## La4AgAu3 in Pm
ML-r2SCAN results
transverse sound speed: 1.3 km/s

## Te2SnGe in Amm2, #38
ML-r2SCAN results
transverse sound speed: 1.8 km/s

## P4IrAl5 in P4/mmm, #123
ML-r2SCAN results
transverse sound speed: 3.6 km/s

## Ti-Cd-Zn compound Ti3CdZn2 in Fm-3m, #225
ML-r2SCAN results
transverse sound speed: 2.8 km/s